Estimated by a model fitted to DFT

compound & theory & remark & interfacial work of separation [J/m2] \\
\hline
Cmcm NiB(111) on Pnma Ni2Si(001) & surrogate r2SCAN+rVV10 & - & 3.46 \\
Fm$\bar{3}$m NbN(100)/P4$_1$2$_1$2 Ti$_5$Si$_4$(001) junction & surrogate r2SCAN+rVV10 & - & 2.55 \\
C2/m Pt$_3$Si(110)/P6$_3$/mmc Ti(10$\bar{1}$0) junction & surrogate r2SCAN+rVV10 & - & 5.32 \\
Ce(111) on ZnAl2O4(001) (spinel structure) & surrogate r2SCAN+rVV10 & this method failed a lab check: a work of adhesion's change between two substrates & 1.9 \\
P6/mmm TiB$_2$(0001)/Fm$\bar{3}$m PrH$_2$(110) junction & surrogate r2SCAN+rVV10 & - & 2.78 \\
Pm$\bar{3}$m Pd$_3$Sn(110)/P6/mmm YbSi$_2$(10$\bar{1}$1) junction & surrogate r2SCAN+rVV10 & - & 3.11 \\
Cmcm TiSi$_2$(021)/P6$_3$/mmc Co(0001) junction & surrogate r2SCAN+rVV10 & - & 3.68 \\
P-3m1 MgBr2(0001) on R-3 SbI3(0001) & surrogate r2SCAN+rVV10 & - & 0.17 \\